Throughout this document, values are a machine-learned model's estimates of what the named functional would produce, not calculations or measurements. Some random noise has been added.

For Ru on Si's site next to interstitial Cu in 3C-SiC (F-43m), ML-HSE06 gives the binding energy (neutral pair from neutral constituents, energy released on pairing) as 2.3 eV.
With the ML-r2SCAN+rVV10 functional, the work of separation for Bi(0001) bonded to Ti-ended Ti2AlN(0001) with F at a coverage of 1.00 ML in between (remark: this method has passed no lab check, and failed one on pairs that react) works out to 0.89 J/m^2.
In ML-HSE06, the binding energy (neutral pair from neutral constituents, positive if bound) associated with an As_Si-Pd_i pair in β-silicon nitride is about 1.30 eV.
Estimated binding energy (positive if they attract) (between neutral defects) for a gallium–fluorine defect pair ($\mathrm{Ga_{B}}$–$\mathrm{F_{i}}$) in cubic BAs (ML-HSE06): about 0.5 eV.
Note on EuSi2 on Ge(110) with the Sc_i defect at the interface (remark: an idealized interface): segregation energy with ML-r2SCAN is -2.1 eV.
[ML-r2SCAN] The segregation energy (best interface site versus semiconductor bulk, negative values favour pile-up) for Zr3Si2 (U3Si2 type) on Ge(111) with an interstitial Mo atom at the interface (remark: an idealized interface) is -3.0 eV.
According to ML-HSE06, the Eb (energy cost of separating the pair) for neutral defects for N on O's site next to Ru on Hf's site in HfO2 (Pca21) equals 1.8 eV.
Density functional theory with ML-r2SCAN puts the relaxed work of separation for the Rh(111)/rutile-type TiO2(110) junction incorporating 9.1 F atoms per square nanometre (remark: not checked against measurements) at 0.76 J/m^2.
Estimated best-site segregation energy for a substitutional Ga atom sitting between the VGe2 film and the SiGe(110) surface (remark: an idealized interface) (ML-r2SCAN): -0.3 eV.
The ML-r2SCAN interface segregation energy (referenced to the dopant inside the semiconductor, negative if the best interface site attracts it) for a single Mg atom replacing Si placed at the a-Al2Mg2O5-on-Si(100) interface (remark: an idealized interface; a learned potential made the glass) is about -1.3 eV.
